Machine-learning estimates, not calculations

crystal & method & remark & result \\
\hline
ScGe(111) (Cmcm) with an YSi$_2$(10-11) (P6/mmm) overlayer & estimated r2SCAN+rVV10 & - & work per unit area to separate the interface into two free surfaces 1.71 J m-2 \\
LiPb(11-20) (R-3m) with an Ir$_3$Si(001) (I4/mcm) overlayer & estimated r2SCAN+rVV10 & - & work per unit area to separate the interface into two free surfaces 2.82 J m-2 \\
Pnna SnWO4(010) on P-3m1 Ba3MgNb2O9(0001) & estimated r2SCAN+rVV10 & - & work per unit area to separate the interface into two free surfaces 1.11 J m-2 \\
Mg(10-11) (P6$_3$/mmc) with a PdTe$_2$(0001) (P-3m1) overlayer & estimated r2SCAN+rVV10 & - & work per unit area to separate the interface into two free surfaces 1.4 J m-2 \\
Re(0001) (P6$_3$/mmc) with a FeNi$_3$(100) (Pm-3m) overlayer & estimated r2SCAN+rVV10 & - & work per unit area to separate the interface into two free surfaces 5.7 J m-2 \\
Cmcm ZrSi(010) on F-43m CdS(100) & estimated r2SCAN+rVV10 & this method failed a lab check: work of separation & work per unit area to separate the interface into two free surfaces 1.51 J m-2 \\
Fm-3m Co(111) on Fd-3m ZrMo2(100) & estimated r2SCAN+rVV10 & - & work per unit area to separate the interface into two free surfaces 4.03 J m-2 \\
Fm-3m BaS(100) on P63mc BeO(11-20) & estimated r2SCAN+rVV10 & - & work per unit area to separate the interface into two free surfaces 0.59 J m-2 \\
Fm-3m Pt(110) on R-3m NaYS2(10-14) & estimated r2SCAN+rVV10 & this method failed a lab check: work of separation & work per unit area to separate the interface into two free surfaces 2.06 J m-2 \\
Pm-3m NbIr3(111) on R-3m MgB9N(0001) & estimated r2SCAN+rVV10 & this method failed a lab check: work of separation & work per unit area to separate the interface into two free surfaces 5.52 J m-2 \\
YPd$_3$(111) (Pm-3m) with an Au(110) (Fm-3m) overlayer & estimated r2SCAN+rVV10 & - & work per unit area to separate the interface into two free surfaces 2.77 J m-2 \\
BN(100) (F-43m) with a Nb$_3$Au(100) (Pm-3n) overlayer & estimated r2SCAN+rVV10 & this method failed a lab check: work of separation & work per unit area to separate the interface into two free surfaces 4.43 J m-2 \\
Sc$_2$C(0001) (P-3m1) with a CuAu(101) (P4/mmm) overlayer & estimated r2SCAN+rVV10 & - & work per unit area to separate the interface into two free surfaces 3.37 J m-2 \\
Cmcm BaPdS2(110) on I41/a SrMoO4(101) & estimated r2SCAN+rVV10 & - & work per unit area to separate the interface into two free surfaces 0.85 J m-2 \\
Rb$_2$SnCl$_6$(111) (Fm-3m) with an In(101) (I4/mmm) overlayer & estimated r2SCAN+rVV10 & this method failed a lab check: work of separation & work per unit area to separate the interface into two free surfaces 0.22 J m-2 \\
SrCuAs(11-20) (P6$_3$/mmc) with a Cr$_2$AlC(0001) (P6$_3$/mmc) overlayer & estimated r2SCAN+rVV10 & this method failed a lab check: work of separation & work per unit area to separate the interface into two free surfaces 2.6 J m-2 \\
AlInAs$_2$(001) (P-4m2) [zincblende (100)] with an In(101) (I4/mmm) overlayer & estimated r2SCAN+rVV10 & this method failed a lab check: work of separation & work per unit area to separate the interface into two free surfaces 1.09 J m-2 \\
NaBr(100) (Fm-3m) with a TiH$_2$(112) (I4/mmm) overlayer & estimated r2SCAN+rVV10 & this method failed a lab check: work of separation & work per unit area to separate the interface into two free surfaces 0.46 J m-2 \\
Au(001) on PdSi(111) (MnP structure) & estimated r2SCAN+rVV10 & this method has passed no lab check, and failed one on pairs that react & reversible work per unit area to separate the interface into two free surfaces 2.41 J m-2 \\
Fm-3m Yb(100) on P63/mmc Hf(0001) & estimated r2SCAN+rVV10 & - & work per unit area to separate the interface into two free surfaces 2.21 J m-2 \\
Cr(110) (Im-3m) with a Ti$_3$B$_4$(001) (Immm) overlayer & estimated r2SCAN+rVV10 & - & work per unit area to separate the interface into two free surfaces 3.31 J m-2 \\
HfSiO$_4$(110) (I4$_1$/amd) with a ZrH$_2$(101) (I4/mmm) overlayer & estimated r2SCAN+rVV10 & this method failed a lab check: work of separation & work per unit area to separate the interface into two free surfaces 0.93 J m-2 \\
HfO$_2$(111) (Fm-3m) with a Xe(111) (Fm-3m) overlayer & estimated r2SCAN+rVV10 & - & work per unit area to separate the interface into two free surfaces 0.19 J m-2 \\
Fm-3m ZrC(100) on Fm-3m Co2FeSi(110) & estimated r2SCAN+rVV10 & - & work per unit area to separate the interface into two free surfaces 3.43 J m-2 \\